Q: What does ML-DFT-r2SCAN give for a MoB/InGaP$_2$(001) stack?
A: The interfacial energy is 1.54 J/m².

Task: estimate the ML-DFT-r2SCAN result for a Ca/AlGaN$_2$(000$\bar{1}$) stack.
Answer: interfacial energy -0.05 J/m²